Na2CaO2 (I4/mmm, tetragonal); ML-r2SCAN meta-GGA; RI 1.7
Sr5La4Ga2Cu6 (P4/mmm, tetragonal); ML-r2SCAN meta-GGA; solar absorptivity of the opaque material 42 %
Pt2CPo3 (P-3m1, trigonal); ML-r2SCAN+rVV10; formation energy per atom including spin-orbit coupling 0.1 eV atom⁻¹
Ho2Cu2O2TeS (P4mm); ML-HSE06 hybrid DFT; RI 2.6